Neural-network predictions for known or invented materials (not first-principles results).

Formula; Symmetry; System; Theory; Remark; Result
ScN(001)/Au(001) interface; -; -; ML-r²SCAN+rVV10 with HSE06 band edges; -; electron Schottky barrier 0.2 eV
R-3m KSmS2(10-11) on Pca21 HfO2(110), fit 2; -; -; ML-r²SCAN+rVV10 with HSE06 band edges; 4f levels left out; valence band offset (KSmS₂ relative to HfO₂) 1.8 eV
orthorhombic Hg1 Mg1 Te2 (110) surface; Amm2; -; ML-r²SCAN+rVV10; -; ionization energy 5.6 eV
orthorhombic Bi2 C3 Ga2 Ti6; Ima2; -; ML-r²SCAN+rVV10; -; predicted E_gap 0.0 eV
Fm-3m Li3Sb(110) on I41/amd CaCrO4(100); -; -; ML-r²SCAN+rVV10; this method failed a lab check; work of separation 1.2 J m-2
AuIn₂(111)/MoS₂ monolayer; -; -; ML-r²SCAN+rVV10 with HSE06 band edges; this method failed a lab check; electron Schottky barrier 0.4 eV
GaAs₁₋ₓSbₓ (x = 0.0625)/Ge heterojunction on a (001) Ge substrate; -; -; ML-HSE06 + SOC; this method failed a lab check; valence band offset (GaAs₀.₉₃₇₅Sb₀.₀₆₂₅ relative to Ge) -0.4 eV
orthorhombic F5 Ga1 Sr1; C222₁; V(F); ML-HSE06; further charges may be stable; acceptor ionization energy (0/-) 6.5 eV
monolayer MoSSe (Se side down) on Mg(10-10); -; -; ML-r²SCAN+rVV10 with HSE06 band edges; this method failed a lab check; electron Schottky barrier 0.5 eV
RbAlMo7S25; P-1; -; ML-r²SCAN+rVV10; -; G-modulus 16 GPa
orthorhombic Co1 Ir1 O7 Sr2 W1; Pbcm; at 300 K; ML-r²SCAN+U; -; phonon thermal conductivity of the isotopically pure crystal 3.2 W/m·K
CsNa2TlF6; R3; Na on Tl's site, in the growth that favours it most; ML-r²SCAN with HSE06 band edges; further charges may be stable; midgap formation energy 1.8 eV